Within ML-r2SCAN+U and HSE06, CsFeAsF6 (C2) is found to have a static dielectric constant κ of 7.6.

a-In<sub>0.35</sub>Sn<sub>0.3</sub>Ge<sub>0.18</sub>Al<sub>0.17</sub>O<sub>1.74</sub> was studied in ML-r2SCAN+rVV10 (remark: a learned potential made the glass), where its E-modulus equals 114 GPa.

Y dissolved in Co (hcp) at 900 K was studied in ML-DFT (r2SCAN), where its Gibbs free energy of grain boundary segregation equals -1.34 eV.

Within ML-DFT (r2SCAN), KSb (No. 14) is found to have an electronic dielectric permittivity ε<sub>el</sub> (r2SCAN meta-GGA) of 7.25.

Within ML-r2SCAN with HSE06 band edges, aluminum at the lead position (Al<sub>Pb</sub>) in Ca<sub>2</sub>Pb (No. 62) (remark: further charges may be stable) is found to have a charge-state transition level (0/1−) referenced to the VBM of 0.02 eV.

a ThOS (001)/monoclinic Ga<sub>2</sub>O<sub>3</sub> (100) stack, lattice match 2 was studied in ML-r2SCAN+rVV10 with HSE06 band edges, where its valence-band edge of ThOS above that of Ga<sub>2</sub>O<sub>3</sub> equals 0.96 eV.

a (10-3)-oriented RuPS surface (No. 4) was studied in ML-r2SCAN+rVV10, where its ionization potential (IP) equals 5.26 eV.

Oxygen vacancy (V<sub>O</sub>) diffusion in Ba<sub>2</sub>PdZrO<sub>6</sub> (No. 14) (ion charge: -2, path: the easiest) was studied in ML-r2SCAN on a learned potential's paths, where its diffusion energy barrier equals 1.02 eV.

Ba<sub>2</sub>Ni(AsO<sub>4</sub>)<sub>2</sub> (No. 14) was studied in ML-hybrid DFT (HSE06), where its high-frequency dielectric constant equals 3.01.

BaCd<sub>2</sub>As<sub>2</sub> (No. 164) (temperature: 300) was studied in ML-r2SCAN+rVV10, where its r2SCAN-BTE orientationally averaged lattice thermal conductivity at 300 K in the isotopically pure limit equals 3.5 W/(m K).

B<sub>4</sub>O<sub>3</sub>N<sub>2</sub> (No. 15) was studied in ML-r2SCAN and r2SCAN+rVV10, where its high-frequency dielectric constant equals 2.95.

the Pt<sub>3</sub>Sn (111)/YOF (0001) interface was studied in ML-r2SCAN+rVV10 with HSE06 band edges, where its Φ<sub>Bn</sub> equals 3.85 eV.

Within ML-DFT (r2SCAN), Mg<sub>4</sub>Se<sub>3</sub>S (No. 215) is found to have an electron band mass of 0.243 mₑ.

A dilute Pt solute in Bi (No. 166) was studied in ML-r2SCAN+rVV10, where its E<sub>sol</sub> relative to the pure solute element equals 0.73 eV.

LaY<sub>6</sub>Pu<sub>3</sub>V<sub>2</sub>Te<sub>3</sub>Se<sub>9</sub> (No. 12) was studied in ML-r2SCAN+rVV10, where its heat of formation equals -1.84 eV per atom.

a (110)-oriented AlGe<sub>2</sub> surface (No. 225) was studied in ML-DFT (r2SCAN), where its vacuum work function equals 4.49 eV.